formula	method	remark	contact angle [deg]
RuAl(110) coating on Sr-ended SrVO3(001)	ML-r2SCAN+rVV10	this method failed a lab check	126
Ag(111) on MgAl2O4(001) (spinel structure)	ML-r2SCAN+rVV10	this method failed a lab check	119
In(101) coating on B-ended TiB2(0001)	ML-r2SCAN+rVV10	this method failed a lab check	0
Sr(111) coating on MoN(10−10)	ML-r2SCAN+rVV10	this method failed a lab check	0
Ir(001) coating on Ta-ended Ta2N(0001)	ML-r2SCAN+rVV10	this method failed a lab check	11
Ru(0001) coating on TiB(101)	ML-r2SCAN+rVV10	this method failed a lab check	62
Cu(111) coating on LaGaO3(010)	ML-r2SCAN+rVV10	this method failed a lab check	88
Ru(0001) coating on HfSi2(101)	ML-r2SCAN+rVV10	this method failed a lab check	71
Pt(001) coating on PtSi(011)	ML-r2SCAN+rVV10	this method failed a lab check	56
Pt(111) coating on MoO2(010)	ML-r2SCAN+rVV10	this method failed a lab check	117
Fe(110) coating on NbB(010)	ML-r2SCAN+rVV10	this method failed a lab check	55
RuAl(110) coating on BaF2(111)	ML-r2SCAN+rVV10	this method failed a lab check	142